ML-DFT-r2SCAN predicts that Ba$_{4}$Mg$_{5}$Ni$_{10}$Au$_{5}$ (space group Pmmm, No. 47) has a K$_{0}$ of 69 GPa.